Surrogate-model predictions

| Compound | Symmetry | Case | Functional | Remark | Result |
|---|---|---|---|---|---|
| SnO | P4/nmm | S hopping via vacancies, tetragonal, on O's site, paired with a vacancy of O, charge +2 | ML-predicted r2SCAN | - | rate-limiting migration barrier 1.38 eV |
| monoclinic ZrO2 | - | Si on Zr's site next to Te on O's site | estimated HSE06 | shallow levels aren't counted | location of ε(+2/0) above the valence band edge 2.03 eV |
| BeO | - | Ga interstitial with charge +3, wurtzite | ML-predicted HSE06 | - | kinetic barrier to long-range diffusion 1.45 eV |
| rhombohedral LiTaO₃ | R3c | diffusion of interstitial vanadium, rhombohedral, charge state +3 | ML-DFT-HSE06 | - | migration barrier 2.1 eV |
| orthorhombic Si2N2O | - | S at a site normally held by O in the first coordination shell of the O-on-N substitution | surrogate HSE06 | - | binding energy, neutral complex from neutral partners 0.36 eV |
| c-BN | - | Mn-on-B substitution directly beside In substituting for B | estimated HSE06 | - | binding energy (attraction positive) for In_B(0) + Mn_B(-1) → In_B–Mn_B(-1) 0.04 eV |
| rock-salt MgO | - | one Be atom in an interstitial position and a single Be atom replacing Mg side by side | estimated HSE06 | shallow levels aren't counted | +2/+1 ionization level above the VBM 4.87 eV |
| rhombohedral LaAlO3 | - | In on the La sublattice and Re at a site normally held by La on neighbouring sites | estimated HSE06 | - | binding energy of the complex formed via In_La(0) + Re_La(-2) → In_La–Re_La(-2) 0.22 eV |
| bixbyite In2O3 | - | complex of F substituting for O and P substituting for O | ML-HSE06 | - | stabilization energy of the pair in F_O(+1) + P_O(+5) → F_O–P_O(+6) -1.28 eV |
| wurtzite AlN | - | Zn-on-Al substitution next to substitutional Y on the Al site | surrogate HSE06 | - | binding energy of the pair in charge state +1 0.23 eV |
| germanium | - | Be occupying one Ge site next to the Ga_Ge substitutional defect | ML-predicted HSE06 | shallow levels aren't counted | -1/-2 ionization level above the VBM 0.21 eV |
| zinc-blende BAs | - | nearest-neighbour pair of S occupying one As site and S substituting for As | estimated HSE06 | - | binding energy of the 0 complex 0.98 eV |
| 4H-SiC | P63mc | O on C's site next to Se on Si's site | ML-HSE06 | - | energy lowering upon pairing, O_C(+1) + Se_Si(+1) → O_C–Se_Si(+2) 2.27 eV |
| polar orthorhombic HfO2 | - | extra, interstitial oxygen atom beside a Mg_Hf substitution | ML-estimated HSE06 | - | charge-conserving binding energy for Mg_Hf(-2) + O_i(-2) → Mg_Hf–O_i(-4) -0.19 eV |
| InGaZnO4 | P2/m | complex of Nb at a Zn site and W on the In site, an ordered alloy | ML-estimated HSE06 | - | binding energy of the +2 complex -0.15 eV |
| Hf0.5Zr0.5O2 in hafnia's polar orthorhombic form, with Hf and Zr in alternate (001) planes | - | nearest-neighbor pair of S replacing an O atom and a Li_Hf substitution | ML-estimated HSE06 | - | binding energy (attraction positive) for Li_Hf(-1) + S_O(+6) → Li_Hf–S_O(+5) 5.54 eV |
| TiN | Fm-3m | Br migration by the vacancy mechanism, rock-salt, on N's site, paired with a vacancy of N | ML-predicted r2SCAN | - | rate-limiting migration barrier 3.4 eV |
| corundum (Al2O3) | - | Be on Al's site next to interstitial H | ML-HSE06 | - | energy gain upon Be_Al(-1) + H_i(+1) → Be_Al–H_i(0) 1.23 eV |
| β-Si3N4 | - | complex formed by vanadium in an interstitial position and a silicon vacancy | ML-DFT-HSE06 | shallow levels aren't counted | ε(−/2−) − E_v 3.1 eV |
| CdTe | F-43m | interstitial Ti atoms in the +2 charge state, zinc-blende | ML-estimated r2SCAN | - | migration barrier 1.03 eV |
| zinc-blende SiGe | - | S at a site normally held by Si adjacent to substitutional Sb on the Si site, an ordered alloy | ML-HSE06 | shallow levels aren't counted | thermodynamic charge transition level (+3/+2) from the valence band 0.1 eV |
| wurtzite ZnO | - | nearest-neighbour configuration of Ta substituting for Zn and As occupying one O site | surrogate HSE06 | - | pair binding energy for a Fermi level at mid-gap 1.78 eV |
| ZrSiO4 | - | interstitial Zn atoms in charge state +2, zircon-type | surrogate r2SCAN | - | hopping barrier for long-range diffusion 0.07 eV |
| ZnS | - | Sb_Zn-V_Zn pair, q = -2, zinc-blende | ML-estimated HSE06 | - | kinetic barrier to long-range diffusion 1.58 eV |